Estimated by a model fitted to DFT

Formula  Theory  Remark  Work of separation [J/m²]
Cd(0001)/orthorhombic perovskite-structured LaInO₃(010)  surrogate r2SCAN+rVV10  this method failed a lab check: a work of adhesion's change between two substrates  1.8
cubic HfB₁₂(111)/CaCu5-type ThIr₅(0001)  surrogate r2SCAN+rVV10  -  6.42
tetragonal CoSn₂(100)/orthorhombic FeAl₆(001)  surrogate r2SCAN+rVV10  -  2.14
TiSi₂(021) (Cmcm)/cubic BaF₂(110)  surrogate r2SCAN+rVV10  this method failed a lab check: work of separation  0.41
I4/mmm MoSi2(101) on P4/mmm CoPt(100)  surrogate r2SCAN+rVV10  -  4.31
tetragonal Nb₄N₅(100)/trigonal Ta₂C(0001)  surrogate r2SCAN+rVV10  -  3.88
cubic ScPt(110)/rhombohedral Ti₅Al₂C₃(0001)  surrogate r2SCAN+rVV10  -  3.44
cubic Cu₃TaS₄(110)/rhombohedral ZnPtF₆(011̄2)  surrogate r2SCAN+rVV10  -  0.65